MgRuScGe in I-4m2, tetragonal; ML-r²SCAN; plasma frequency ω<sub>p</sub> 4.40 eV
Ca<sub>4</sub>Mg<sub>4</sub>CuPd<sub>2</sub>Pt<sub>3</sub>Au in P3m1, trigonal; ML-r²SCAN; plasma frequency ω<sub>p</sub> 4.53 eV
Sr<sub>2</sub>CoGa<sub>3</sub> in Cm, monoclinic; ML-r²SCAN; plasma frequency ω<sub>p</sub> 2.19 eV
Sr<sub>2</sub>MnIr<sub>3</sub> in R-3m, rhombohedral; ML-r²SCAN; plasma frequency ω<sub>p</sub> 3.23 eV
CaPtZn in Ima2; ML-r²SCAN; plasma frequency ω<sub>p</sub> 4.38 eV
Nb<sub>7</sub>Ga<sub>10</sub>Co<sub>2</sub>Pt<sub>3</sub> in P6/mmm, hexagonal; ML-r²SCAN; plasma frequency ω<sub>p</sub> 2.29 eV
Cr2Ru3Ir4 in C2/m; ML-r²SCAN; plasma frequency ω<sub>p</sub> 3.98 eV
Al2SbO6 in P42/mnm; ML-r²SCAN; plasma frequency ω<sub>p</sub> 1.33 eV
Zr4TiAg in P-4; ML-r²SCAN; plasma frequency ω<sub>p</sub> 2.19 eV
CdAu5Al2 in Immm; ML-r²SCAN; plasma frequency ω<sub>p</sub> 6.73 eV
Fe<sub>2</sub>MnSi in R3, rhombohedral; ML-r²SCAN; plasma frequency ω<sub>p</sub> 2.35 eV
BiV<sub>2</sub>Se<sub>4</sub> in P-3m1, trigonal; ML-r²SCAN; plasma frequency ω<sub>p</sub> 2.22 eV
Mg<sub>5</sub>Cu in C2/m, monoclinic; ML-r²SCAN; plasma frequency ω<sub>p</sub> 6.81 eV
Th<sub>3</sub>AlCu<sub>12</sub>Ag<sub>2</sub>Sn<sub>3</sub>Pt<sub>15</sub> in P1, triclinic; ML-r²SCAN; plasma frequency ω<sub>p</sub> 2.99 eV
ErMo<sub>2</sub>Al<sub>4</sub> in I4/mmm, tetragonal; ML-r²SCAN; plasma frequency ω<sub>p</sub> 3.59 eV
Nb<sub>8</sub>Al<sub>7</sub>Zn<sub>2</sub>Pd<sub>15</sub> in I4mm, tetragonal; ML-r2SCAN, from the Fermi surface; average plasma frequency ω<sub>p</sub> 3.35 eV